Rough figures, taken from calculations and perturbed at random.

What does approximate DFT-HSE06 give for the migration barrier (along [0 0 1]) of migration of the Sc$_\text{Hf}$–V$_\text{Hf}$ pair in monoclinic HfO$_{2}$ (No. 14, -5 charge state) (remark: The guest and the vacancy have formal charges of one sign, so they may repel, and be kept together only by the definition)? 2.48 eV.
System: the carbon–carbon complex (C$_\text{O}$–C$_\text{O}$) in HfO$_{2}$ (hafnium oxide) (No. 29) (remark: a level of C_O–C_O may be missing); functional: approximate DFT-HSE06; transition level below conduction band (-2/-4): 0.8 eV.
Result for the boron–lithium complex (B$_\text{Be}$–Li$_\text{Be}$) in wurtzite BeO (remark: some electrons of B_Be–Li_Be(-4) may be the host's own; B_Be–Li_Be(-4) may not be converged), approximate DFT-HSE06 level, metastable transition level above valence band (-3/-4): 8.17 eV.
The approximate r2SCAN+rVV10 result for the unrelaxed work of separation of 1L BiOI in contact with HfSiS is 0.5 J/m².
